Compound; Method; Remark; Electron barrier height [eV]
CrB on Si(111), with segregated B; ML-r2SCAN with HSE06 band edges; this method failed a lab check; 0.6